Machine-learning estimates, not calculations

PtAl(110)/Mo3B2(201) interface by ML-estimated r²SCAN+rVV10 → work of separation 3.53 J/m²
ScRh3(111)/Ta2C(0001) interface by ML-estimated r²SCAN+rVV10 → work of separation 5.34 J/m²